Estimates, from a fitted model

Ho₂Cu₂S₅ is described by an ML-estimated enthalpy of formation of -1.44 eV/atom.